These calculated values have been blurred a little, so none is exact

| Crystal | Case | Theory | Transition level above valence band (+1/0) [eV] |
|---|---|---|---|
| ferroelectric orthorhombic HfO2 | complex of substitutional Si on the Hf sublattice and Si at a Hf site | approximate HSE06 | 1.23 |